Estimates, from a fitted model

Table. ML-estimated bulk modulus [GPa].
SrLa$_2$PtO$_5$ | 132
Cd$_4$Ga$_3$ | 54
gallium monoxide (R3m) | 97
As$_2$Pb$_2$O$_7$ | 71
HoSi7Mo3 | 174
NiIrF$_6$ | 31.8
RbEu(FeP)$_4$ | 62
CrFeAg2F7 | 68
TiNiMo | 203
Zn$_{0.28}$Cd$_{2.72}$P$_2$ | 65
La$_2$TeCl$_2$ (R-3m) | 34.6
Ba$_{0.92}$Ni$_4$Sb$_{2.63}$Sn$_{9.37}$ | 84
Ni$_4$Sb$_{5.66}$Sn$_{6.34}$ | 87
VO$_{0.255}$Se$_{0.765}$ | 93
Sc$_4$SiC$_4$ | 144
BiTiO3 | 124
ScSi$_{12}$ | 91
CaSr$_2$Hf$_2$S$_7$ | 67
KNb$_2$O$_6$ | 90
Nb5As6 | 139
Nd9Mn2Al7O26 | 190
CdH2 | 28.4
EuCdSi | 50
Mg$_2$CaTl$_2$(NiO$_4$)$_2$ | 149